# Machine-learning estimates for materials that may not exist (not first-principles results)

[ML-r2SCAN] MoZr on amorphous HfO2 (remark: a learned potential made the glass; this method failed a lab check): effective work function = 3.56 eV
[ML-r2SCAN] Zr3Hf on amorphous Al2O3 with 2 O/nm² between them (remark: a learned potential made the glass; this method failed a lab check): effective work function = 3.67 eV
[ML-r2SCAN] crystalline Ag3Au/a-HfO2 interface, with 4.5 interfacial O atoms per nm² (remark: a learned potential made the glass; this method failed a lab check): effective work function = 6.19 eV
[ML-r2SCAN] crystalline TaZr/a-Al2O3 interface, with 7 interfacial O atoms per nm² (remark: a learned potential made the glass; this method failed a lab check): effective work function = 3.48 eV
[ML-r2SCAN] TiSi3 on amorphous ZrO2 with 4.5 O/nm² between them (remark: a learned potential made the glass; this method failed a lab check): effective work function = 3.90 eV
[ML-r2SCAN] FeY on amorphous SiO2 (remark: a learned potential made the glass; this method failed a lab check): effective work function = 3.14 eV
[ML-r2SCAN] BiW/a-SiO2 interface (remark: a learned potential made the glass; this method failed a lab check): effective work function = 3.99 eV
[ML-r2SCAN] WZr/a-HfO2 interface, with 7 interfacial O atoms per nm² (remark: a learned potential made the glass; this method failed a lab check): effective work function = 3.58 eV
[ML-r2SCAN] crystalline AgIr/a-HfO2 interface, with 7 interfacial O atoms per nm² (remark: a learned potential made the glass; this method failed a lab check): effective work function = 6.07 eV
[ML-r2SCAN] crystalline Ag3Ta/a-HfO2 interface (remark: a learned potential made the glass; this method failed a lab check): effective work function = 3.94 eV
[ML-r2SCAN] Pt3V on amorphous SiO2 (remark: a learned potential made the glass; this method failed a lab check): effective work function = 4.86 eV
[ML-r2SCAN] Fe3Sn on amorphous Al2O3 (remark: a learned potential made the glass; this method failed a lab check): effective work function = 4.54 eV
[ML-r2SCAN] CoSc on amorphous Al2O3 with 4.5 O/nm² between them (remark: a learned potential made the glass; this method failed a lab check): effective work function = 3.48 eV
[ML-r2SCAN] V3Pd/a-HfO2 interface (remark: a learned potential made the glass; this method failed a lab check): effective work function = 3.93 eV
[ML-r2SCAN] In3Re/a-HfO2 interface (remark: a learned potential made the glass; this method failed a lab check): effective work function = 3.97 eV
[ML-r2SCAN] Mn3Sr/a-SiO2 interface (remark: a learned potential made the glass; this method failed a lab check): effective work function = 2.92 eV